Approximate values from a learned model for real and hypothetical materials (not simulated directly).

monoclinic HOTeN in P2₁/m, no. 11 / ML-hybrid DFT (HSE06) / ion-clamped dielectric constant: 5.14
amorphous Te₀.₅₆Ti₀.₂₁W₀.₁₂Sn₀.₁₁O₂.₁₂ / ML-r²SCAN+rVV10 (remark: a learned potential made the glass) / energy of formation: -1.77 eV atom⁻¹
orthorhombic SrMgSnBiAu in Cmcm, no. 63 / ML-DFT (r2SCAN) / plasma energy ħω_p: 3.74 eV
La₂Ni₃/F-terminated diamond (111) metal-semiconductor junction / ML-DFT (r2SCAN) / interface energy: -5.56 J/m²
BeZn3O4 in Pmn21, temperature: 300 / ML-r²SCAN+rVV10 / r2SCAN-BTE orientationally averaged lattice thermal conductivity at 300 K in the isotopically pure limit: 23.0 W/(m·K)
monoclinic calcium molybdenum oxide in P2₁/c, no. 14 / ML-r²SCAN+rVV10 / bulk modulus B: 54 GPa
hexagonal LaCo₄P₁₂ in P6₃/mmc, no. 194 / ML-DFT (r2SCAN) / bulk modulus B: 155 GPa
Ni(111) on LiGaO2(100) (β-NaFeO2 structure) / ML-r²SCAN+rVV10 with HSE06 band edges / φBn: 1.85 eV
orthorhombic Zr₃V₂AsS₃ in Pmmn, no. 59 / ML-DFT (r2SCAN) / bulk modulus B: 130 GPa
tetragonal Mg₂SiSe₄ in I4̄2m, no. 121 / ML-DD-RSH-CAM with spin-orbit coupling / predicted band-gap energy: 4.44 eV
monolayer WS2 on ZrTe2 / ML-r²SCAN+rVV10 / work of separation without relaxation: 0.27 J/m²
amorphous Al72As15Y13 oxide / an ML model of a learned potential / density: 3.47 g/cm3
orthorhombic NaCo₂O₄ in Aea2, no. 41 / ML-r²SCAN+U (remark: without LO-TO splitting) / highest optical phonon frequency at Γ: 685 cm^-1
amorphous Ta54Si46 oxide / ML-DFT (r2SCAN) (remark: a learned potential made the glass) / ΔEf: -2.93 eV atom⁻¹
Ca3Al3SbSi2O14 in P321, interstitial H / an ML model of the study of a defect (r²SCAN, against HSE06's band edges, with one trapped carrier's self-interaction removed) (remark: further charges may be stable) / energy of formation of the defect with the Fermi energy at the gap centre, in the growth limit that favours it: 0.74 eV
Ti2O2As in C2/m / ML-DFT (r2SCAN) / G: 66 GPa
monoclinic InAl₇N₈ in Cm, no. 8, silicon-on-aluminum substitution / ML-DD-RSH-CAM (remark: further charges may be stable) / (+/0) charge transition level above the VBM: 5.25 eV
NaUCl4 in C2/c / ML-r²SCAN+U / hole mass: 7.3 m_e
tetragonal MgThN₂ in I4₁/amd, no. 141 / ML-DFT (r2SCAN) / electron effective mass m*: 0.44 m_e
Cs2CuPbF6 in Fm-3m / ML-DFT (r2SCAN) / predicted band-gap energy: 0.71 eV
rhombohedral RbTmS₂ (101̄4)/SiO₂ (110) (I4̄2d) heterointerface / ML-r²SCAN+rVV10 with HSE06 band edges (remark: 4f levels left out) / valence band discontinuity ΔEv (positive if higher in RbTmS₂): 3.54 eV
amorphous titanium hafnium oxynitride (Ti₀.₅₃Hf₀.₄₇O₀.₈₉₈N₀.₇₃₅) / ML-r²SCAN+rVV10 (remark: a learned potential made the glass) / energy of formation: -2.63 eV atom⁻¹
orthorhombic lead sulphide in Pnma, no. 62, lanthanum-on-lead substitution, in the growth limit that most favours this defect / ML-r²SCAN+rVV10 with HSE06 band edges (remark: further charges may be stable) / ΔHf (EF = E_VBM + Eg/2): 0.06 eV
monoclinic TiNb₂ in P2₁/m, no. 11, (401̄) face / ML-r²SCAN+rVV10 / E_vac − EF: 4.45 eV